Values estimated by a neural network for real and hypothetical materials (not simulated directly):

[ML-r2SCAN+rVV10] CsBrF (I4/mmm, no. 139): conduction-band effective mass = 1.68 m_e
[ML-DFT-r2SCAN] CsWAsO6 (Ima2): conduction-band effective mass = 1.60 m_e
[ML-r2SCAN+rVV10] Ca3Ba3Se3SO2 (P1, no. 1): conduction-band effective mass = 0.53 m_e
[ML-r2SCAN+U] NiSr4O5 (C2/m, no. 12): conduction-band effective mass = 3.8 m_e